Machine-learning estimates, not calculations

ML-HSE06 run on germanium oxide (P4_2/mnm), migration of the Cr interstitial, rutile, triply positive finished: migration barrier = 1.32 eV
surrogate r²SCAN run on cadmium telluride, migration of the Co interstitial, triply positive finished: migration barrier = 0.78 eV